ML-r2SCAN+rVV10 gives K2PaUTe4 in P2/m, No. 10 a formation energy with SOC of -1.18 eV per atom.
ML-r²SCAN gives Li2TiF6 (lithium hexafluorotitanate) in P-31m, No. 162 a formation energy with SOC of -3.51 eV per atom.
ML-r2SCAN+rVV10 gives Sr2In3GeBi5Rh7 in P1, No. 1 a formation energy with SOC of -0.41 eV per atom.
ML-r2SCAN+rVV10 predicts that C6Br2F4 in P2_1/c, No. 14 has a formation energy with SOC of -0.53 eV per atom.
ML-r²SCAN predicts that Y5Ir13 in P-6m2 has a formation energy with SOC of -0.67 eV per atom.
ML-r2SCAN+rVV10 predicts that AlAs3Se6 in P2_1/m, No. 11 has a formation energy with SOC of -0.31 eV per atom.
ML-r2SCAN+rVV10 gives CsHgScTe3 in Cmcm, No. 63 a formation energy with SOC of -1.07 eV per atom.
ML-r²SCAN gives TaV2Cr3O12 in P2/c, No. 13 a formation energy with SOC of -2.51 eV per atom.
ML-r²SCAN predicts that Ta3Ir2Sn3 in P-62m, No. 189 has a formation energy with SOC of -0.26 eV per atom.
ML-r²SCAN gives Bi2PoO4Te in P4/mmm, No. 123 a formation energy with SOC of -0.86 eV per atom.
ML-r²SCAN predicts that Sc8CAl3Te4 in Pmma, No. 51 has a formation energy with SOC of -0.89 eV per atom.
ML-r²SCAN gives Ca3Ga22Sb3Au11 in P6_3/mmc, No. 194 a formation energy with SOC of -0.31 eV per atom.